(100) cubic Ba₂HfTiO₆ surface [#225] by ML-r2SCAN -> IP 4.4 eV